Neural-network predictions:

[ML-r2SCAN+U] monoclinic Ra2W3O10 in C2/m, (100) surface, from the bulk band edges: ionisation energy = 4.14 eV
[ML-r2SCAN+rVV10] Al(111) (Fm-3m)/Pb2ZrTiO6(100) (I4mm) [perovskite (110)] stack, fit 4 (remark: this method failed a lab check): work of separation (WoS) = 1.54 J m⁻²
[ML-r2SCAN and r2SCAN+rVV10] tetragonal zinc tin antimonide in I-42d: static dielectric constant ε0 = 18.0
[ML-r2SCAN+rVV10] Ge0.15As0.79Sb0.06 glass (remark: a learned potential made the glass): ΔEf = 0.07 eV atom⁻¹
[ML-r2SCAN with HSE06 band edges] InBi on AlGaSb2(001) (remark: this method failed a lab check): ΦBn = 0.60 eV
[ML-r2SCAN] orthorhombic rubidium tetraperoxotantalate in Amm2: electronic dielectric constant = 2.60
[ML-r2SCAN] YSiOxNy glass (Y:Si = 53:47, O:N = 62:38) (remark: a learned potential made the glass): estimated electronic gap counting tail states = 3.35 eV
[ML-r2SCAN+rVV10] trigonal FeIn36Te18Se17 in P3m1: shear modulus = 14.1 GPa
[ML-r2SCAN+rVV10] BaSiOxNy glass (Ba:Si = 60:40, O:N = 56:44) (remark: a learned potential made the glass): ΔEf = -2.22 eV atom⁻¹
[ML-r2SCAN] Ga3Co gate electrode on a-ZrO2 (remark: a learned potential made the glass): unrelaxed work of adhesion = 0.77 J m⁻²
[ML-r2SCAN] Sc2RuNi in P4/mmm: plasma frequency ωp = 4.72 eV
[ML-HSE06] rhombohedral YZnPO in R-3m, Mg_Y (remark: further charges may be stable): (-1/0) CTL above the VBM = 0.00 eV
[ML-r2SCAN] HfSn gate electrode on a-Al2O3 (remark: a learned potential made the glass): unrelaxed work of adhesion = 1.13 J m⁻²
[ML-r2SCAN with HSE06's shift] amorphous Mg66Bi28La6 oxide (remark: a learned potential made the glass; this method failed a lab check): estimated band gap energy by the Tauc method = 3.39 eV
[ML-r2SCAN+rVV10] Si0.22Sb0.55Se0.23 glass (remark: a learned potential made the glass): ΔEf = 0.02 eV atom⁻¹
[ML-r2SCAN with HSE06 band edges] orthorhombic Sb3O7F in Cmmm, F_Sb (remark: further charges may be stable): (0/+1) CTL above the VBM = 0.94 eV
[ML-HSE06 + spin-orbit coupling] Ga0.75Al0.25P–GaP0.75As0.25 heterointerface, pseudomorphic on GaP(110) (remark: this method failed a lab check): Ec(second layer) - Ec(first layer) = 0.09 eV
[ML-r2SCAN+rVV10] amorphous Ca72C28 oxide (remark: a learned potential made the glass): E = 67 GPa
[ML-r2SCAN] trigonal Y3Pd3V8 in P-3m1: plasma frequency ωp = 1.74 eV
[ML-r2SCAN+rVV10] Cd21Hg7Pt2O31 in I-42m, (101) surface: γ_surf = 0.92 J m⁻²
[ML-r2SCAN with HSE06 band edges] rhombohedral ZnGa4As4S in R3m, Fe_Ga (remark: further charges may be stable): (-1/0) CTL above the VBM = 0.54 eV
[ML-r2SCAN+rVV10 with HSE06 band edges] ZnSb(001) (Pbca)/GaAs(110) (F-43m) interface: Ev(film) - Ev(substrate) = 0.34 eV
[ML-r2SCAN+rVV10] monoclinic Al3AsTe3 in Cm, Al–As antisite pair, charge: 0: close anti-site pair energy = 2.12 eV
[ML-HSE06 + spin-orbit coupling] GaP–GaP0.9375As0.0625 heterointerface, pseudomorphic on GaAs(001) (remark: this method failed a lab check): Ec(second layer) - Ec(first layer) = 0.03 eV
[ML-r2SCAN, with HSE06's ε∞] triclinic Y8ScHg2Mo6RhO35 in P1: static dielectric constant ε0 = 17.9
[ML-r2SCAN] cubic elemental manganese in Fm-3m, dilute-limit Si incorporation: E_sol relative to the pure solute element = -0.78 eV
[ML-LDA] rhombohedral ThNbC2 in R32: shear modulus = 113 GPa
[ML-r2SCAN with hybrid band edges] a-Ho0.6Hf0.4O1.7 gate dielectric on Ge (remark: a learned potential made the glass; this method failed a lab check; 4f levels left out): Ec(insulator) - Ec(semiconductor) = 2.71 eV
[ML-r2SCAN+rVV10] Ge0.16Sb0.12Se0.72 glass (remark: a learned potential made the glass): gravimetric density = 4.49 g/cm3
[ML-r2SCAN] Ag2GaLuO4 in Pnna, (001) surface: ionisation energy = 5.10 eV
[ML-r2SCAN] non-crystalline Co0.33Fe0.27B0.4 (remark: a learned potential made the glass): ΔEf = -0.05 eV atom⁻¹
[ML-r2SCAN+rVV10] Si0.63Ba0.24Hf0.13O1.76 glass (remark: a learned potential made the glass): gravimetric density = 4.02 g/cm3